Estimates from a network trained on simulations (not first-principles results):

Calculations on amorphous silicon tantalum aluminum oxide (Ta/(Si+Ta+Al) = 0.16, Al/(Si+Ta+Al) = 0.05) with ML-r²SCAN (remark: a learned potential made the glass) yield a formation energy per atom (ΔEf) of -2.9 eV atom⁻¹.
With ML-r²SCAN+D3, we obtain for amorphous Sb14S69Si17 (remark: a learned potential made the glass) a formation energy per atom (ΔEf) of -0.3 eV atom⁻¹.
With ML-r²SCAN+D3, we obtain for amorphous Ge24As23Se36Te17 (remark: a learned potential made the glass) a formation energy per atom (ΔEf) of 0.0 eV atom⁻¹.
Calculations on amorphous SiMgYOx (Si:Mg:Y = 42:33:25) with ML-r²SCAN (remark: a learned potential made the glass) yield a formation energy per atom (ΔEf) of -3.2 eV atom⁻¹.
Calculations on amorphous AlSiScTiOx (Al:Si:Sc:Ti = 44:34:15:7) with ML-r²SCAN (remark: a learned potential made the glass) yield a formation energy per atom (ΔEf) of -3.1 eV atom⁻¹.
Calculations on amorphous Si-La-O-N (cation ratio Si:La = 73:27, N/(N+O) = 0.36) with ML-r²SCAN (remark: a learned potential made the glass) yield a formation energy per atom (ΔEf) of -2.4 eV atom⁻¹.
Calculations on amorphous Si-Ti-O-N (cation ratio Si:Ti = 74:26, N/(N+O) = 0.32) with ML-r²SCAN (remark: a learned potential made the glass) yield a formation energy per atom (ΔEf) of -2.3 eV atom⁻¹.
With ML-r²SCAN+D3, we obtain for amorphous Ge–As–Te–Se (27 at.% Ge, 15 at.% As, 29 at.% Te and 29 at.% Se) (remark: a learned potential made the glass) a formation energy per atom (ΔEf) of 0.0 eV atom⁻¹.